Machine-learning estimates, not calculations

compound & symmetry & case & method & remark & result \\
\hline
α-alumina & No. 167 & Na_Al–Sr_Al pair & estimated HSE & shallow levels aren't counted & transition level above valence band (+2/+1) 0.28 eV \\
monoclinic HfO2 & P21/c & interstitial F next to interstitial Li & estimated HSE & shallow levels aren't counted & transition level above valence band (+1/0) 1.04 eV \\
3C-silicon carbide & No. 216 & Cl_C–Ni_i pair & ML-HSE & shallow levels aren't counted & transition level above valence band (+2/+1) 1.57 eV \\
α-quartz silica & - & Ga_O–P_O pair & ML-predicted HSE & shallow levels aren't counted & transition level above valence band (+3/+2) 0.71 eV \\
bixbyite indium oxide & - & Y_In–Zn_In pair & ML-HSE & shallow levels aren't counted & transition level above valence band (0/-1) 0.89 eV \\
diamond cubic silicon & - & N_Si–Pd_Si pair & ML-predicted HSE & shallow levels aren't counted & transition level above valence band (0/-1) 0.62 eV \\
β-Si3N4 & P63/m & C on Si's site next to interstitial Cr & ML-HSE & shallow levels aren't counted & transition level above valence band (0/-1) 3.31 eV \\
2H-tungsten diselenide & - & Ag_W–Al_W pair & estimated HSE & shallow levels aren't counted & transition level above valence band (-2/-3) 1.03 eV \\